formula  theory  remark  unrelaxed work of separation [J/m²]
Hf₃Pt–HfSiO₄ interface  ML-r2SCAN meta-GGA  a learned potential made the glass  2.88